Estimates, from a fitted model

# ML-estimated melting point [K]
Eu5Ge3, 1519
Pm-3m TlV, 1298
SnCoYb, 1346
ordered Cs0.6K0.4Cl, 892
LaAg2, 1154
CuNa2Si5O12, 1293
Lu5In3GaAg3S15, 1425
Na2Sb, 951